These calculated values have been blurred a little, so none is exact

We ran approximate HSE06 on interstitial H and an interstitial O atom on neighbouring sites in hexagonal La2O3 and found that its pair binding energy at total charge +1 is 0.14 eV.
We ran approximate HSE06 on the La_Hf-Ta_Hf pair in Hf0.5Zr0.5O2 in hafnia's polar orthorhombic form, with Hf and Zr in alternate (001) planes (remark: some electrons of La_Hf–Ta_Hf(-3) may be the host's own) and found that its binding energy (positive if they attract) (La_Hf(-1) + Ta_Hf(-2) → La_Hf–Ta_Hf(-3)) is 0.15 eV.
When B_Ga + V_Ga complex carrying total charge -3 in Ga2O3 in C2/m (β-phase) is calculated with approximate r2SCAN, the migration enthalpy (along [0 1 0]) is 1.84 eV.
We ran approximate HSE06 on nitrogen at an oxygen site next to silicon on the aluminum site in alpha-Al2O3 in R-3c and found that its binding energy of the complex formed via N_O(+2) + Si_Al(+1) → N_O–Si_Al(+3) is -0.1 eV.
We ran approximate HSE06 on Al on Sn's site next to Al on Sn's site in rutile SnO2 and found that its binding energy associated with Al_Sn(-1) + Al_Sn(0) → Al_Sn–Al_Sn(-1) is 0.3 eV.
When tin on the silicon site next to a missing oxygen atom in α-quartz SiO2 is calculated with approximate HSE06 (remark: Sn_Si–v_O(+2) may not be converged), the pair binding energy for a Fermi level at the valence band's top is 0.92 eV.
We ran approximate HSE06 on a vacancy of Ge next to interstitial H in quartz-type GeO2 (remark: v_Ge–H_i(-3) may not be converged; v_Ge–H_i can rearrange into a lower defect; v_Ge(-4) may not be converged; v_Ge can rearrange into a lower defect; the host may rearrange around H_i(-1)) and found that its binding energy for E_F pinned at the conduction band's bottom is 2.93 eV.
When a nearest-neighbor pair of a F interstitial and S at a Ge site in diamond-cubic Ge is calculated with approximate HSE06, the energy of the +1/-1 transition above the valence band top is 0.69 eV.
When Nb on Hf's site next to Sr on Hf's site in monoclinic HfO2 in P21/c is calculated with approximate HSE06 (remark: the host may rearrange around Nb_Hf–Sr_Hf(+1); the host may rearrange around Sr_Hf(0)), the defect-pair binding energy for Nb_Hf(+1) + Sr_Hf(0) → Nb_Hf–Sr_Hf(+1) is 0.17 eV.
When an interstitial H atom as a nearest neighbour of a single Cu atom replacing Zn in zincite (ZnO) is calculated with approximate HSE06, the binding energy at E_F = the conduction band's bottom is 1.27 eV.
When the V_Si-F_i complex in 4H-SiC is calculated with approximate HSE06 (remark: v_Si–F_i can rearrange into a lower defect; v_Si can rearrange into a lower defect), the reaction energy gain for v_Si(0) + F_i(-1) → v_Si–F_i(-1) is 3.82 eV.
We ran approximate HSE06 on a nearest-neighbor pair of Cd on the In site and Be on the In site in zinc-blende InP (remark: the host may rearrange around Be_In–Cd_In(0)) and found that its CBM-referenced depth of ε(0/-2) is 0.85 eV.
When H atom at an interstitial site carrying total charge -1 in zinc-blende ZnS is calculated with approximate r2SCAN, the hopping barrier for long-range diffusion (in all three dimensions) is 1.37 eV.
We ran approximate HSE06 on substitutional Ca on the Y sublattice paired with substitutional Ge on the Y sublattice in bixbyite Y2O3 (remark: some electrons of Ca_Y–Ge_Y(-3) may be the host's own; some electrons of Ge_Y(-2) may be the host's own) and found that its charge-conserving binding energy for Ca_Y(-1) + Ge_Y(-2) → Ca_Y–Ge_Y(-3) is -0.41 eV.
When a nitrogen atom occupying an oxygen site paired with silicon in place of one scandium atom in bixbyite Sc2O3 is calculated with approximate HSE06 (remark: N_O–Si_Sc(+6) may not be converged; the host may rearrange around N_O–Si_Sc(+6)), the transition level above valence band (+6/+5) is 0.99 eV.
We ran approximate HSE06 on a S_Si substitution in silicon and found that its +2/+1 level relative to the VBM is 0.63 eV.
When the nearest-neighbour configuration of one Ge atom in place of a host Zr atom and substitutional Ge on the Zr site in monoclinic ZrO2 in P21/c is calculated with approximate HSE06, the -2/-4 transition level relative to the CBM (downward) is 0.87 eV.
When a vacancy of Hf next to interstitial H in hafnon (HfSiO4) is calculated with approximate HSE06 (remark: the host may rearrange around v_Hf–H_i(+1)), the transition level below conduction band (+1/-1) is 5.37 eV.
We ran approximate HSE06 on the nearest-neighbour configuration of As on the B sublattice and Si substituting for B in zinc-blende BAs and found that its pair binding energy for a Fermi level at mid-gap is -0.17 eV.
When a single Re atom replacing W and a single C atom replacing S on neighbouring sites in 2H-WS2 in P63/mmc is calculated with approximate HSE06 (remark: at or just beyond a band edge in HSE06), the transition level below conduction band (+1/0) is 1.72 eV.
When the first-neighbour pair formed by the S-on-N substitution and substitutional Mg on the Al site in w-AlN is calculated with approximate HSE06, the energy of the +1/0 transition below the conduction band bottom is 5.08 eV.
We ran approximate HSE06 on In substituting for Ga paired with a single N interstitial at nearest-neighbour distance in wurtzite GaN and found that its binding energy (positive if they attract) (In_Ga(0) + N_i(0) → In_Ga–N_i(0)) is -0.22 eV.
We ran approximate HSE06 on the Nb_Mo substitutional defect adjacent to C at a site normally held by S in 2H-MoS2 in P63/mmc and found that its defect-pair binding energy for C_S(-1) + Nb_Mo(-1) → C_S–Nb_Mo(-2) is -0.65 eV.
When the nearest-neighbour configuration of F substituting for O and Na substituting for Mg in periclase (MgO) is calculated with approximate HSE06, the Fermi-level-dependent binding energy at the valence band's top is 0.28 eV.